Properties predicted by machine learning for real and hypothetical materials

Na5Np3O12 [P-62m], at 300 K
functional: ML-DFT-r2SCAN
isotopically pure lattice thermal conductivity: 2.12 W/(m K)

Ag2ZnGeTe4 [I-4]
functional: ML-DFT-r2SCAN
mean lattice thermal conductivity with one isotope of each element at 300 K by the Boltzmann equation in r2SCAN: 1.38 W/(m K)

orthorhombic SrYAuTeSe2 [Cmcm]
functional: ML-r2SCAN+rVV10
mean lattice thermal conductivity with one isotope of each element at 300 K by the Boltzmann equation in r2SCAN: 1.10 W/(m K)

orthorhombic MgSiN2 (magnesium silicon nitride) [Pna2_1], temperature: 300
functional: ML-DFT-r2SCAN
mean lattice thermal conductivity with one isotope of each element at 300 K by the Boltzmann equation in r2SCAN: 63 W/(m K)

rhombohedral MgPd3(AsO4)6 [R3], absolute temperature 300 K
functional: ML-DFT-r2SCAN
isotopically pure lattice thermal conductivity: 3.8 W/(m K)

Al7In5Sb2As10 [C2], temperature: 300
functional: ML-DFT-r2SCAN
mean lattice thermal conductivity with one isotope of each element at 300 K by the Boltzmann equation in r2SCAN: 14.7 W/(m K)

tetragonal HgIn4P4S [I-4], temperature: 300
functional: ML-DFT-r2SCAN
mean lattice thermal conductivity with one isotope of each element at 300 K by the Boltzmann equation in r2SCAN: 4.7 W/(m K)

monoclinic NiPd2P4S2 [P2_1/c], absolute temperature 300 K
functional: ML-r2SCAN+rVV10
isotopically pure lattice thermal conductivity: 17.2 W/(m K)

triclinic SmHfSnF11 [P-1], absolute temperature 300 K
functional: ML-DFT-r2SCAN
isotopically pure lattice thermal conductivity: 1.27 W/(m K)

orthorhombic Li2GeSeO6 [Pnn2], absolute temperature 300 K
functional: ML-DFT-r2SCAN
isotopically pure lattice thermal conductivity: 5.8 W/(m K)

Zn2TeS [P-4m2]
functional: ML-DFT-r2SCAN
mean lattice thermal conductivity with one isotope of each element at 300 K by the Boltzmann equation in r2SCAN: 13.1 W/(m K)

monoclinic ThSb2O7 [C2/m], absolute temperature 300 K
functional: ML-DFT-r2SCAN
isotopically pure lattice thermal conductivity: 7.4 W/(m K)

cubic RbGe (rubidium monogermanide) [P-43n], absolute temperature 300 K
functional: ML-DFT-r2SCAN
isotopically pure lattice thermal conductivity: 0.35 W/(m K)

trigonal AlMoO3 [P-31m]
functional: ML-DFT-r2SCAN
mean lattice thermal conductivity with one isotope of each element at 300 K by the Boltzmann equation in r2SCAN: 37 W/(m K)

tetragonal Sr4ZnO5 [I4], absolute temperature 300 K
functional: ML-DFT-r2SCAN
isotopically pure lattice thermal conductivity: 1.85 W/(m K)

triclinic C5H8O3S [P-1]
functional: ML-r2SCAN+rVV10
mean lattice thermal conductivity with one isotope of each element at 300 K by the Boltzmann equation in r2SCAN: 1.63 W/(m K)

monoclinic NaFePt2O6 [P2_1/c], absolute temperature 300 K
functional: ML-r2SCAN+U
isotopically pure lattice thermal conductivity: 12.9 W/(m K)

monoclinic SrSi14Sn2Ge26 [C2/m], temperature: 300
functional: ML-DFT-r2SCAN
mean lattice thermal conductivity with one isotope of each element at 300 K by the Boltzmann equation in r2SCAN: 7.1 W/(m K)

Rb6TaVTe4Se4 [P-1], at 300 K
functional: ML-r2SCAN+rVV10
isotopically pure lattice thermal conductivity: 0.278 W/(m K)

monoclinic Ba4TeSeO2 [C2/c], absolute temperature 300 K
functional: ML-r2SCAN+rVV10
isotopically pure lattice thermal conductivity: 1.33 W/(m K)

CoCuF4 [Ibam], at 300 K
functional: ML-r2SCAN+U
isotopically pure lattice thermal conductivity: 2.97 W/(m K)

AcBe14Sn14As21P8 [P1], at 300 K
functional: ML-DFT-r2SCAN
isotopically pure lattice thermal conductivity: 13.0 W/(m K)

Sc3BiO6 [Pnma], temperature: 300
functional: ML-DFT-r2SCAN
mean lattice thermal conductivity with one isotope of each element at 300 K by the Boltzmann equation in r2SCAN: 2.79 W/(m K)

monoclinic C3H8INO2 [P2_1/c], temperature: 300
functional: ML-r2SCAN+rVV10
mean lattice thermal conductivity with one isotope of each element at 300 K by the Boltzmann equation in r2SCAN: 1.09 W/(m K)